tetragonal Ga10Y11 (space group No. 139) | ML-r2SCAN | elastic shear modulus 37.7 GPa
LaTaCuSi (space group P-1) | ML-r2SCAN | elastic shear modulus 44.8 GPa
orthorhombic ZnCaBaAs2 (space group No. 36) | ML-r²SCAN+rVV10 | elastic shear modulus 31.4 GPa
tetragonal TiHf2Te2 (space group No. 139) | ML-PBEsol | elastic shear modulus 32.6 GPa
monoclinic Fe6Th3Si2B3P (space group No. 12) | ML-r2SCAN | elastic shear modulus 82 GPa
Mg12Cu3Fe5Zn3Be (space group R3m) | ML-r2SCAN | elastic shear modulus 36.9 GPa
monoclinic Gd2SCl4 (space group No. 15) | ML-r²SCAN+rVV10 | elastic shear modulus 22.6 GPa
orthorhombic MnCr15 (space group No. 65) | ML-r2SCAN | elastic shear modulus 105 GPa
tetragonal PtPdNi4 (space group No. 123) | ML-r2SCAN | elastic shear modulus 90 GPa
cubic In31Yb (space group No. 221) | ML-PBEsol | elastic shear modulus 8.4 GPa
CaAlCdPdO6 (space group R3m) | ML-r2SCAN | elastic shear modulus 68 GPa
PaScN (space group C2/m) | ML-r²SCAN+rVV10 | elastic shear modulus 67 GPa
ThMnSn (space group F-43m) | ML-r²SCAN+rVV10 | elastic shear modulus 38.0 GPa
monoclinic Sc5As4P6Se30 (space group No. 12) | ML-r²SCAN+rVV10 | elastic shear modulus 10.8 GPa
trigonal Nb3HfC2As2 (space group No. 156) | ML-r2SCAN | elastic shear modulus 135 GPa
tetragonal Ga2Y4O9 (space group No. 139) | ML-r2SCAN | elastic shear modulus 70 GPa
trigonal RbScSe2O8 (space group No. 147) | ML-r2SCAN | elastic shear modulus 17.7 GPa
tetragonal Ru2OsY16C6O10 (space group No. 136) | ML-r2SCAN | elastic shear modulus 93 GPa
monoclinic Os2La2CAs2 (space group No. 12) | ML-r2SCAN | elastic shear modulus 50 GPa
tetragonal PtTi2N2 (space group No. 139) | ML-r2SCAN | elastic shear modulus 114 GPa
BiHfSe (space group C2/m) | ML-r²SCAN+rVV10 | elastic shear modulus 28.1 GPa
trigonal Zn2Pt3Sc (space group No. 164) | ML-r2SCAN | elastic shear modulus 34.4 GPa
cubic NiCu2Hf (space group No. 225) | ML-r2SCAN | elastic shear modulus 39.6 GPa
triclinic MgCa2Po4O12 (space group No. 2) | ML-r2SCAN | elastic shear modulus 42.3 GPa